# Learned estimates of DFT results (not calculations)

crystal  space group  case  method  result
CaAl2O4  Fd-3m  (100) surface  an ML model of the study of adsorption in HSE06 (starting from r2SCAN's structures)  adsorption energy of NH3 by HSE06 -1.08 eV
U4Os7Si6  Im-3m  (211) surface  ML-RPBE  adsorption energy of H by RPBE -0.70 eV
Sr4Ga2Si5  P2/m  (001) surface  ML-DFT (r2SCAN)  adsorption energy of H by r2SCAN -0.40 eV
Fe3Zn3In2N2  R-3m  (10-14) surface  ML-RPBE  adsorption energy of CO by RPBE -1.06 eV
Na7MnZn14Co7O30  Pnma  (210) surface  ML-RPBE  adsorption energy of H by RPBE -1.01 eV
Y12Ni3PRu3  P-4m2  (111) surface  ML-RPBE  adsorption energy of H by RPBE -0.86 eV
Nb10Ge7  C2/m  (151) surface  ML-RPBE  adsorption energy of H by RPBE -0.93 eV
Nb5GeB2  I4/mcm  (100) surface  an ML model of the study of adsorption in HSE06 (starting from r2SCAN's structures)  adsorption energy of O by HSE06 -2.71 eV
Zr2Ge  I4/mcm  (101) surface  an ML model of the study of adsorption in HSE06 (starting from r2SCAN's structures)  adsorption energy of OH by HSE06 -2.09 eV
Ag  Pm-3n  (100) surface  ML-RPBE  adsorption energy of O by RPBE 1.88 eV
ScNi6Zn6  Immm  (103) surface  an ML model of the study of adsorption in HSE06+D4 (starting from r2SCAN+rVV10's structures)  adsorption energy of S by HSE06+D4 -2.49 eV
Rb3Co7O12  C2/m  (120) surface  ML-DFT (r2SCAN)  adsorption energy of F by r2SCAN -0.59 eV